Learned estimates of DFT results for real and hypothetical materials (not simulated directly)

C₁₃H₁₀N₂O₂ (space group P1̄) was studied in ML-r2SCAN+rVV10, where its shear elastic modulus equals 5.8 GPa. Within ML-PBEsol, MnCoNiSn3 (space group P-3c1) is found to have a shear elastic modulus of 62 GPa. MgCd2ZnPo4 (space group Pmn21) was studied in ML-r2SCAN, where its shear elastic modulus equals 13.0 GPa. Within ML-r2SCAN, Na₂Cd₃O₄ (space group C2/m) is found to have a shear elastic modulus of 30.2 GPa. Sc₁₄C₂S₃N₃ (space group P4/mmm) was studied in ML-r2SCAN, where its shear elastic modulus equals 80 GPa. V3GaN (space group Cmcm) was studied in ML-r2SCAN, where its shear elastic modulus equals 96 GPa. YBa2O2Ir4Ge2Si2As2 (space group I4/mmm) was studied in ML-r2SCAN, where its shear elastic modulus equals 55 GPa. Within ML-r2SCAN+rVV10, MgCdSe4 (space group P21/c) is found to have a shear elastic modulus of 27.6 GPa.